Estimated by a model fitted to DFT

We ran surrogate HSE06 on the Ti–K complex (Ti_Zr–K_i) in monoclinic zirconium oxide (space group P21/c, monoclinic) (remark: shallow levels aren't counted) and found that its trap level E_t − E_v (+2/+1) is 0.32 eV.
We ran surrogate HSE06 on the Ga–Si complex (Ga_P–Si_In) in zinc-blende indium(III) phosphide (space group F-43m, cubic) (remark: shallow levels aren't counted) and found that its trap level E_t − E_v (+2/+1) is 0.16 eV.
We ran ML-HSE06 on Nb on Al's site next to Se on O's site in α-Al2O3 (space group R-3c) and found that its pair binding energy (positive if bound) for (Nb_Al–Se_O)⁺¹ from Nb_Al⁺¹ + Se_O⁰ is 0.47 eV.
We ran estimated HSE06 on the Cl–Ti complex (Cl_O–Ti_Zn) in B4 zinc(II) oxide and found that its pair binding energy (positive if bound) for (Cl_O–Ti_Zn)⁺³ from Cl_O⁺¹ + Ti_Zn⁺² is -1.26 eV.
When Sr on Ga's site next to interstitial Cl in zinc-blende GaAs (space group F-43m) is calculated with ML-HSE06, the pair binding energy (positive if bound) for (Sr_Ga–Cl_i)⁰ from Sr_Ga⁻¹ + Cl_i⁺¹ is 0.79 eV.
We ran surrogate r2SCAN on N migration by the interstitial mechanism in HfO2 (space group Pca21) (polar orthorhombic, charge +1) and found that its migration barrier is 1.28 eV.
We ran surrogate r2SCAN on Bi migration by the vacancy mechanism in SiC (space group F-43m) (3C, on Si's site, paired with a vacancy of Si, charge +1) and found that its migration barrier is 6.39 eV.
When the Ge–Ga complex (Ge_Ga–Ga_i) in hexagonal gallium(III) nitride is calculated with ML-estimated HSE06 (remark: shallow levels aren't counted), the trap level E_t − E_v (+4/+2) is 1.35 eV.
When the K–Y complex (K_Hf–Y_Zr) in hafnium zirconate (space group Pc, monoclinic) (chemically ordered alloy) is calculated with ML-HSE06, the pair binding energy (positive if bound) for neutral pair from neutral constituents is 0.73 eV.
When the Mo–H complex (Mo_C–H_i) in diamond (carbon) is calculated with ML-predicted HSE06, the pair binding energy (positive if bound) for (Mo_C–H_i)⁻¹ from Mo_C⁰ + H_i⁻¹ is 1.58 eV.
We ran surrogate HSE06 on the Sr–H complex (Sr_Al–H_i) in w-aluminium nitride (remark: shallow levels aren't counted) and found that its trap level E_t − E_v (+2/+1) is 0.23 eV.
When the Al–Cl complex (Al_Mo–Cl_S) in molybdenite (molybdenum(IV) sulfide) (space group P63/mmc, hexagonal) is calculated with surrogate HSE06 (remark: shallow levels aren't counted), the trap level E_t − E_v (0/−1) is 0.03 eV.
When the vacancy–C complex (V_Si–C_i) in diamond cubic elemental silicon is calculated with surrogate HSE06 (remark: shallow levels aren't counted), the trap level E_t − E_v (0/−1) is 0.93 eV.
We ran estimated HSE06 on the In–Na complex (In_Ga–Na_Ga) in zinc-blende gallium(III) phosphide and found that its pair binding energy (positive if bound) for neutral pair from neutral constituents is 0.1 eV.
We ran surrogate HSE06 on the Mg–H complex (Mg_La–H_i) in hexagonal lanthanum(III) oxide (space group P-3m1, trigonal) and found that its pair binding energy (positive if bound) for neutral pair from neutral constituents is 4.82 eV.
We ran estimated r2SCAN on Se diffusing interstitially in germanium oxide (space group P3121, trigonal) (α-quartz, charge state +1) and found that its migration barrier is 0.91 eV.
We ran estimated HSE06 on Y on Cu's site next to a vacancy of Cu in Cu2O (space group Pn-3m) and found that its pair binding energy (positive if bound) for (Y_Cu–V_Cu)⁺¹ from Y_Cu⁺² + V_Cu⁻¹ is 1.83 eV.
We ran estimated HSE06 on Zn on Si's site next to interstitial F in Si2N2O (space group Cmc21) and found that its pair binding energy (positive if bound) for E_F at the VBM is 0.82 eV.
When the La–Cr complex (La_Mg–Cr_i) in magnesia (space group Fm-3m, cubic) is calculated with ML-predicted HSE06 (remark: shallow levels aren't counted), the trap level E_t − E_v (+1/0) is 6.33 eV.
We ran ML-estimated HSE06 on the Cl–Be complex (Cl_O–Be_i) in anatase (titania) and found that its pair binding energy (positive if bound) for neutral pair from neutral constituents is -0.26 eV.
When the Mo–Na complex (Mo_W–Na_W) in 2H-tungsten(IV) selenide (space group P63/mmc, hexagonal) is calculated with estimated HSE06, the pair binding energy (positive if bound) for (Mo_W–Na_W)⁻² from Mo_W⁰ + Na_W⁻² is 0.06 eV.
When the Si–Fe complex (Si_O–Fe_i) in rutile stannic oxide (space group P42/mnm, tetragonal) is calculated with ML-predicted HSE06 (remark: shallow levels aren't counted), the trap level E_t − E_v (+6/+4) is 0.86 eV.
We ran ML-HSE06 on C on S's site next to Mg on Zn's site in zinc-blende ZnS (space group F-43m) and found that its pair binding energy (positive if bound) for (C_S–Mg_Zn)⁻² from C_S⁻² + Mg_Zn⁰ is 0.14 eV.
When N diffusing interstitially in indium sesquioxide (space group Ia-3, cubic) (bixbyite, charge state -1) is calculated with ML-predicted r2SCAN, the migration barrier is 1.82 eV.